A machine-learned model estimated all of the following values to approximate the stated functional; they are not calculations or measurements. Some random noise has been added.

According to surrogate r2SCAN+rVV10, the relaxed adhesion energy (work per area to split the interface, minimized over which surface keeps the impurity) for the palladium(111)/baddeleyite-structured zirconia(111) junction incorporating 12.1 atoms of C per square nanometre (remark: this method failed a lab check: a work of adhesion's change between two substrates) equals 0.5 J m⁻².
As for the (Sc_i–Mo_Si) defect complex in diamond cubic Si (Fd-3m, no. 227), the binding energy (positive if they attract) (between neutral defects) with surrogate HSE06 comes out at 2.4 eV.
Surrogate HSE06 puts the association energy (positive = bound) for neutral pair from neutral constituents for the (Pd_i + F_i) complex in zinc-blende Si0.5Ge0.5 (ordered alloy phase) at 1.09 eV.
Surrogate HSE06 puts the complex binding energy (sum of the two neutral formation energies minus that of the neutral pair) for the nearest-neighbour configuration of In on the Mo sublattice and Y substituting for Mo in single-layer molybdenum disulfide at 1.19 eV.
The surrogate r2SCAN interfacial segregation energy (energy at the preferred interface site, taking the semiconductor interior as zero) for Na at an interstitial site at the interface of silicon(001) with an overlayer of nickel antimonide (NiAs type) (remark: an idealized interface) is -2.1 eV.
As for the complex formed by Cu substituting for Sc and a Zr interstitial defect in C-type Sc2O3, the binding energy (positive if they attract) (between neutral defects) with surrogate HSE06 comes out at about 9.00 eV.
The surrogate r2SCAN+rVV10 number for the impurity-modified work of separation of ruthenium(0001) on molybdenum dioxide (100) with 11.0 atoms of F per square nanometre where the two meet (remark: this method has passed no lab check, and failed one on pairs that react) is 1.4 J m⁻².
Using surrogate r2SCAN, we find that the best-site segregation energy for Sb on a host lattice site where lanthanum disilicide meets SiGe(001) (remark: an idealized interface) is -2.0 eV.
The surrogate HSE06 result for the sequential binding energy (energy with which the preformed neutral cluster holds one further neutral interstitial) of an extra Au atom between lattice sites added to the Te4V cluster in diamond cubic Si (Fd-3m) is about 1.0 eV.
Surrogate HSE06 puts the overall binding energy for the AsP2V cluster in Si-I (remark: all defects neutral) at about 5.1 eV.
Within surrogate HSE06, the binding energy E_b (neutral defects, positive = bound) for a defect pair of a Pd interstitial defect and Br on the Sb site in zincblende GaSb (F-43m) comes to 0.65 eV.
In this work, the dopant segregation energy for one W atom in an interstitial position located at the SiGe(001)/ZrIr2 boundary (remark: an idealized interface) at the surrogate r2SCAN level is -1.91 eV.
Here the trapping energy (energy released when the neutral cluster binds one more neutral interstitial) for the defect in Si-I made by adding an interstitial Al atom to a dopant-vacancy complex of composition S2V is given by surrogate HSE06 as 3.7 eV.
[surrogate r2SCAN] The impurity-modified work of separation for WSi-terminated pentatungsten trisilicide (110) coated with nickel monoaluminide (110), with 7.5 atoms of Cl per square nanometre at the boundary (remark: not checked against measurements) is 0.1 J m⁻².
Question: For a N substitutional on Ge neighboring a vanadium substitutional on Ge in zinc-blende SiGe (F4̄3m, an ordered alloy), what is the complex binding energy (neutral defects, positive = bound) in surrogate HSE06? Answer: 1.0 eV.
The surrogate HSE06 binding energy of the complex for neutral pair from neutral constituents (> 0 is attractive) for the Ba_Al-Co_i associate in AlAs is about 2.12 eV.
Method: surrogate HSE06; property: binding energy (positive if they attract) (between neutral defects); structure: a complex of silicon substituting for oxygen and palladium at an interstitial site (Si<sub>O</sub>–Pd<sub>i</sub>) in alpha-Al<sub>2</sub>O<sub>3</sub> (R-3c); value: 5.82 eV.
Going by surrogate HSE06, the pairing energy (> 0 is attractive) for neutral defects for an interstitial boron atom complexed with a lanthanum vacancy in rhombohedral perovskite lanthanum aluminum oxide should be about 7.3 eV.
